In place of calculations or measurements, all entries below give a machine-learned model's estimate of what the named method would yield. Some random noise has been added.

This section concerns the Ni_i defect at the interface of Si(110) with an overlayer of ZrW2 (remark: an idealized interface), whose interfacial dopant segregation energy in surrogate r2SCAN is about -2.07 eV.
For substitutional Sb on the Ti site and Sc at an interstitial site side by side in rutile TiO2, the neutral-pair binding energy (positive when the pair is more stable than its separate neutral parts) expected from surrogate HSE06 is -0.2 eV.
The short answer is that the surrogate r2SCAN+rVV10 interfacial work of separation (both surfaces relaxed, impurity retained by the one that binds it more strongly) for the Sn(100)/LaOBr(001) (matlockite structure) interface after the addition of Al at an areal density of 2.9 nm^-2 (remark: this method failed a lab check: a work of adhesion's change between two substrates) is 0.5 J/m2.
The defect binding energy (pair and separate parts all uncharged, positive means bound) that surrogate HSE06 assigns to the Mn-on-C substitution next to substitutional Ni in diamond is 0.7 eV.
Next is one Ti atom in place of a host Ge atom directly beside the O_i defect in Ge, where surrogate HSE06 puts the binding energy (separated minus paired, all defects neutral) at 1.8 eV.
As for a film of TiN(001) on Ti-ended aluminium diboride-type TiB2(0001) with B at an areal density of 11.6 nm^-2 at the interface (remark: this method has passed no lab check, and failed one on pairs that react), the relaxed work of separation with surrogate r2SCAN+rVV10 comes out at 2.85 J/m².
Based on surrogate HSE06, the neutral-pair binding energy for Co substituting for Ge and a vacancy on the Ge sublattice on neighbouring sites in SiGe (F-43m) is estimated at 0.2 eV.
Property: neutral-pair binding energy (positive when the pair is more stable than its separate neutral parts); system: a pair of adjacent defects in hexagonal La2O3 comprising an interstitial O atom and Sr on the La sublattice; surrogate HSE06 value: 0.13 eV.
We report the surrogate HSE06 pairing energy (isolated neutral defects minus neutral pair, positive if bound) for the first-neighbour pair formed by the N_Ge substitutional defect and substitutional F in Ge (Fd-3m) as 1.8 eV.
Result for a pair of adjacent defects in zinc-blende InP comprising Cu substituting for In and interstitial Al, surrogate HSE06 level, binding energy (separated minus paired, all defects neutral): 3.5 eV.
Within the surrogate HSE06 approximation, the neutral-pair binding energy for interstitial Ru with the C interstitial as its nearest neighbour in silicon takes the value 1.8 eV.
The entry for a pair of adjacent defects in Si (Fd-3m) comprising a single Al interstitial and Mn on the Si sublattice (remark: all defects neutral) records the surrogate HSE06 pair binding energy as 3.0 eV.
This section concerns one Se atom in place of a host O atom and a single F atom replacing O in adjacent positions in the α-Al2O3 lattice, whose defect binding energy (pair and separate parts all uncharged, positive means bound) in surrogate HSE06 is -0.2 eV.
This section concerns N at an interstitial site bound to the vacancy-centred Ge4V cluster in silicon, whose trapping energy (energy released when the neutral cluster binds one more neutral interstitial) in surrogate HSE06 is 3.30 eV.
The predicted relaxed work of separation (impurity left on the energetically preferred surface) for the W(110)/Nb2C(0001) (anti-CdI2 structure) stack with 10.6 atoms of C per square nanometre between the layers (remark: not checked against measurements), using surrogate r2SCAN, is about 5.3 J/m².
